- Ni2ZrCa2 (Immm): ML-r2SCAN imaginary part of the interband dielectric function at 2 eV 17
- Hg2Rh4MnGe (P4/mmm): ML-r2SCAN imaginary part of the interband dielectric function at 2 eV 20
- Ti6Zn15FeAg3Pd7 (I4/mmm): ML-r2SCAN imaginary part of the interband dielectric function at 2 eV 21
- MoLa2N (R3m): ML-r2SCAN+rVV10 imaginary part of the interband dielectric function at 2 eV 18
- P2V3TeO6 (Amm2): ML-r2SCAN imaginary part of the interband dielectric function at 2 eV 6.0
- K3CaBa4O9 (Pm-3n): ML-r2SCAN imaginary part of the interband dielectric function at 2 eV 0.30
- W8Ta2Rh (P-42m): ML-r2SCAN imaginary part of the interband dielectric function at 2 eV 27
- Ca4OSi3 (Pmm2): ML-r2SCAN imaginary part of the interband dielectric function at 2 eV 7